Estimates for ideal, clean interfaces

| Crystal | Theory | Remark | Ideal work of separation [J/m^2] |
|---|---|---|---|
| Mo(110) on Bi2O3(−101) (bismite structure) | ML-predicted r2SCAN+rVV10 | this method failed a lab check: a work of adhesion's change between two substrates | 2.06 |
| WC-type molybdenum phosphide (10-11)/rutile ruthenium dioxide (100) | ML-predicted r2SCAN+rVV10 | - | 3.11 |
| hexagonal niobium disilicide (10-10)/cubic zinc sulfide (110) | ML-predicted r2SCAN+rVV10 | this method failed a lab check: work of separation | 1.32 |
| R-3c PrAlO3(0001) on Pnma LaGaO3(110) | ML-predicted r2SCAN+rVV10 | - | 2.86 |
| orthorhombic calcium zirconate (001)/orthorhombic bismuth indate (010) | ML-predicted r2SCAN+rVV10 | - | 2.71 |
| hexagonal hafnium diboride (11-20)/fcc platinum (111) | ML-predicted r2SCAN+rVV10 | - | 5.64 |
| Pm-3m YMg(100) on Cmcm ZrSi(111) | ML-predicted r2SCAN+rVV10 | - | 2.17 |
| cubic barium stannate (110)/β-TeO3 (01-12) | ML-predicted r2SCAN+rVV10 | - | 2.02 |
| tetragonal cobalt distannide (110)/monoclinic niobium diarsenide (20-1) | ML-predicted r2SCAN+rVV10 | - | 1.6 |
| tetragonal CoGa3 (100)/cubic copper(I) iodide (110) | ML-predicted r2SCAN+rVV10 | this method failed a lab check: work of separation | 0.89 |
| hexagonal aluminum diboride (0001)/hexagonal lithium peroxide (11-20) | ML-predicted r2SCAN+rVV10 | this method failed a lab check: work of separation | 5.29 |
| P-31m Ta2N(10-10) on Pm-3m SmRh(110) | ML-predicted r2SCAN+rVV10 | - | 3.35 |
| tetragonal rubidium azide (001)/cubic strontium sulfide (100) | ML-predicted r2SCAN+rVV10 | - | 0.46 |
| palmierite-type strontium orthovanadate (01-12)/rhombohedral Sr3P2O8 (01-12) | ML-predicted r2SCAN+rVV10 | - | 1.99 |
| hexagonal niobium disilicide (0001)/fluorite-type dysprosium dihydride (111) | ML-predicted r2SCAN+rVV10 | - | 2.37 |
| Al(001) on SrMoO4(001) (scheelite structure) | ML-predicted r2SCAN+rVV10 | this method failed a lab check: a work of adhesion's change between two substrates | 0.58 |